Surrogate-model predictions

ML-predicted HSE06 run on zinc-blende CdTe, Na in place of one Cd atom next to interstitial Fe finished: binding energy (positive if they attract) (between neutral defects) = 1.48 eV
estimated HSE06 run on wurtzite AlN, nearest-neighbor pair of substitutional lanthanum on the aluminum sublattice and substitutional beryllium on the aluminum sublattice finished: E_B (neutral) = 0.74 eV
ML-predicted HSE06 run on C-type Y2O3, substitutional F on the O site directly beside the Ta-on-Y substitution finished: binding energy of the complex formed via F_O(-1) + Ta_Y(-1) → F_O–Ta_Y(-2) = 0.39 eV
surrogate HSE06 run on zinc-blende AlAs (F-43m), germanium at an aluminum site paired with silicon on the aluminum site finished: neutral binding energy = -0.14 eV
ML-HSE06 run on CuAu-I ordered InGaAs2, vacancy of Ga next to interstitial F, an ordered alloy finished: pair binding energy for a Fermi level at the conduction band's bottom = 0.48 eV
estimated HSE06 run on β-Si3N4, B substituting for Si next to a N_i interstitial finished: binding energy (positive if they attract) (B_Si(-1) + N_i(-3) → B_Si–N_i(-4)) = -1.09 eV
ML-HSE06 run on α-quartz SiO2, nearest-neighbour pair of a single Si vacancy and one F atom in an interstitial position finished: neutral-state association energy = 2.23 eV
ML-HSE06 run on wurtzite GaN, Sb-on-Ga substitution as a nearest neighbour of the Ge_Ga substitutional defect finished: fixed-charge binding energy for Ge_Ga(+1) + Sb_Ga(+2) + 2 e⁻ → Ge_Ga–Sb_Ga(+1) = -0.43 eV
ML-HSE06 run on anatase TiO2, carbon substituting for titanium beside an aluminum atom occupying a titanium site finished: charge-conserving binding energy for Al_Ti(-1) + C_Ti(0) → Al_Ti–C_Ti(-1) = 0.36 eV
estimated HSE06 run on InGaZnO4 (P2/m), substitutional Sc on the In sublattice beside substitutional Ca on the In sublattice, an ordered alloy finished: E_B (neutral) = 0.15 eV
estimated HSE06 run on tetragonal SrTiO3, Ta_Sr substitution next to a hydrogen interstitial finished: binding energy in the neutral charge state = 0.26 eV
estimated HSE06 run on monoclinic Ga2O3, one Cd atom in place of a host Ga atom as a nearest neighbour of a single Zn atom replacing Ga finished: binding energy (positive if they attract) (Cd_Ga(-1) + Zn_Ga(-1) → Cd_Ga–Zn_Ga(-2)) = -0.39 eV
ML-estimated HSE06 run on corundum (Al2O3), Ta on Al's site next to interstitial F finished: pair binding energy for a Fermi level at the valence band's top = -0.48 eV
surrogate HSE06 run on 4H-SiC, nearest-neighbor pair of Ge in place of one C atom and Ca on the Si site finished: stabilization energy of the pair in Ca_Si(+1) + Ge_C(+1) + h⁺ → Ca_Si–Ge_C(+3) = 1.33 eV
surrogate HSE06 run on bulk 2H-MoS2, K_Mo-Sb_Mo pair finished: stabilization energy of the pair in K_Mo(-2) + Sb_Mo(-1) → K_Mo–Sb_Mo(-3) = -0.44 eV
ML-predicted HSE06 run on cubic scandium sesquioxide (Ia3̄, no. 206), interstitial C atom next to an interstitial vanadium atom finished: association energy for (Cᵢ–vanadiumᵢ)²⁺ formed from Cᵢ⁰ + vanadiumᵢ²⁺ (positive means attraction) = 1.11 eV
ML-predicted HSE06 run on wurtzite ZnO, one Cl atom in place of a host O atom next to Ga occupying one O site finished: pair binding energy at total charge +4 = -0.99 eV
ML-estimated HSE06 run on diamond cubic Si (Fd-3m), Sb_Si-Cr_i complex finished: binding energy (positive if they attract) (Sb_Si(+1) + Cr_i(0) → Sb_Si–Cr_i(+1)) = 0.08 eV
ML-predicted HSE06 run on monoclinic HfO2, single Zr atom replacing Hf adjacent to B occupying one Hf site finished: energy gain upon B_Hf(-2) + Zr_Hf(0) → B_Hf–Zr_Hf(-2) = 0.1 eV
ML-HSE06 run on monoclinic ZrO2, complex of substitutional Mg on the Zr sublattice and Y on the Zr site finished: binding energy for E_F pinned at mid-gap = -0.25 eV
ML-predicted HSE06 run on Hf0.5Zr0.5O2 in hafnia's polar orthorhombic form, with Hf and Zr in alternate (001) planes, Cd on Hf's site next to Fe on Hf's site finished: defect-pair binding energy for Cd_Hf(+2) + Fe_Hf(+1) → Cd_Hf–Fe_Hf(+3) = 0.07 eV
ML-predicted HSE06 run on zinc-blende InP, nearest-neighbour configuration of Ta at a site normally held by In and the B-on-In substitution finished: binding energy of the complex formed via B_In(0) + Ta_In(+2) → B_In–Ta_In(+2) = 0.01 eV
surrogate HSE06 run on fluorite CeO2, K_Ce-V_O complex finished: binding energy for K_Ce(-3) + v_O(+2) → K_Ce–v_O(-1) = 1.47 eV
surrogate HSE06 run on zinc-blende GaAs (F-43m), Sn at a site normally held by Ga immediately neighbouring O at an interstitial site finished: binding energy (positive if they attract) (Sn_Ga(+1) + O_i(0) → Sn_Ga–O_i(+1)) = 0 eV